formula  method  remark  effective work function [eV]
W3Hf on amorphous HfO2  ML-r²SCAN  a learned potential made the glass; this method failed a lab check  3.67